Surrogate-model predictions

We ran estimated r2SCAN+rVV10 on δ-Ni₂Si (101) on monoclinic TaAs₂ (201̄) and found that its W_sep is 2.53 J m-2. We ran estimated r2SCAN+rVV10 on fcc Pd (110) on rhombohedral TlSbTe₂ (101̄4) (remark: this method failed a lab check: work of separation) and found that its W_sep is 2.63 J m-2. When fcc Rh (111) on MoSi2-type OsAl₂ (001) is calculated with estimated r2SCAN+rVV10 (remark: this method failed a lab check: work of separation), the W_sep is 4.46 J m-2. We ran estimated r2SCAN+rVV10 on rock-salt HgPo (100) on antiperovskite K₃AuO (110) (remark: this method failed a lab check: work of separation) and found that its W_sep is 0.54 J m-2. When PtSi (011) covered by Nb (110) is calculated with estimated r2SCAN+rVV10 (remark: this method has passed no lab check, and failed one on pairs that react), the W_sep is 3.63 J m-2. When cubic LaNi₂ (100) on bcc K (100) is calculated with estimated r2SCAN+rVV10, the W_sep is 0.75 J m-2. When bcc Nb (110) on tetragonal Nb₅Te₄ (100) is calculated with estimated r2SCAN+rVV10, the W_sep is 1.43 J m-2. We ran estimated r2SCAN+rVV10 on Fd-3m Fe3O4(111) on R-3m B13C2(0001) and found that its W_sep is 3.73 J m-2. We ran estimated r2SCAN+rVV10 on hexagonal MoN (101̄0) on tetragonal Mn₂Au (110) and found that its W_sep is 2.82 J m-2. When fcc Ac (111) on tetragonal RbAlF₄ (001) is calculated with estimated r2SCAN+rVV10 (remark: this method failed a lab check: work of separation), the W_sep is 0.08 J m-2. We ran estimated r2SCAN+rVV10 on tetragonal MoSi₂ (101) on fcc Cu (100) and found that its W_sep is 3.32 J m-2. When P63/mmc PtSn(10-10) on Fm-3m Th(100) is calculated with estimated r2SCAN+rVV10, the W_sep is 2.65 J m-2. We ran estimated r2SCAN+rVV10 on Pb(111) on KCl(001) (rock salt structure) (remark: this method failed a lab check: a work of adhesion's change between two substrates) and found that its W_sep is 0.23 J m-2. When Pm-3m ScPd3(100) on Fd-3m HfW2(111) is calculated with estimated r2SCAN+rVV10, the W_sep is 4.75 J m-2. We ran estimated r2SCAN+rVV10 on Fm-3m InTe(100) on Fm-3m Ir(111) and found that its W_sep is 2 J m-2. We ran estimated r2SCAN+rVV10 on cubic ZrB₁₂ (110) on tetragonal Ni₃P (100) and found that its W_sep is 3.75 J m-2. When bcc Nb (100) on cubic CaS (100) is calculated with estimated r2SCAN+rVV10 (remark: this method failed a lab check: work of separation), the W_sep is 1.17 J m-2. When tetragonal AgInS₂ (110) on cubic CrN (100) is calculated with estimated r2SCAN+rVV10, the W_sep is 0.86 J m-2. We ran estimated r2SCAN+rVV10 on P63/mmc La(0001) on Fm-3m HgF2(111) (remark: this method failed a lab check: work of separation) and found that its W_sep is 6.45 J m-2. We ran estimated r2SCAN+rVV10 on cubic RhSi (100) on tetragonal TiAl₃ (112) and found that its W_sep is 2.87 J m-2. When hexagonal V₂AlC (0001) on hexagonal Pd₂Si (112̄1) is calculated with estimated r2SCAN+rVV10, the W_sep is 4.5 J m-2. When bcc Nb (110) on chalcopyrite CuAlTe₂ (001) is calculated with estimated r2SCAN+rVV10 (remark: this method failed a lab check: work of separation), the W_sep is 2.13 J m-2. We ran estimated r2SCAN+rVV10 on P6/mmm HfB2(10-11) on P42/mnm GeO2(110) (remark: this method failed a lab check: work of separation) and found that its W_sep is 1.74 J m-2. We ran estimated r2SCAN+rVV10 on P6/mmm AlB2(0001) on R-3m YOF(01-12) (remark: this method failed a lab check: work of separation) and found that its W_sep is 0.88 J m-2. We ran estimated r2SCAN+rVV10 on tetragonal PdHg (110) on trigonal SiO₂ (101̄0) (remark: this method failed a lab check: work of separation) and found that its W_sep is 1.53 J m-2. When trigonal Li₂CeN₂ (0001) on cubic Cs₂PtCl₆ (111) is calculated with estimated r2SCAN+rVV10, the W_sep is 0.74 J m-2. When L12 NbIr₃ (111) on cubic DyH₂ (111) is calculated with estimated r2SCAN+rVV10, the W_sep is 3.12 J m-2. We ran estimated r2SCAN+rVV10 on Ti₂N (101) covered by Ni (001) (remark: this method has passed no lab check, and failed one on pairs that react) and found that its W_sep is 3.93 J m-2. We ran estimated r2SCAN+rVV10 on tetragonal Nb₅Ge₃ (110) on cubic Mo₃Si (110) and found that its W_sep is 4.89 J m-2. When P42/mnm GeO2(101) on P-3m1 Ag2BaS2(0001) is calculated with estimated r2SCAN+rVV10, the W_sep is 0.51 J m-2. When Fm-3m TiC(100) on R-3m RbLaS2(10-14) is calculated with estimated r2SCAN+rVV10 (remark: this method failed a lab check: work of separation), the W_sep is 0.58 J m-2. When cubic HoTe (100) on rhombohedral KLaTe₂ (101̄4) is calculated with estimated r2SCAN+rVV10 (remark: this method failed a lab check: work of separation), the W_sep is 0.51 J m-2.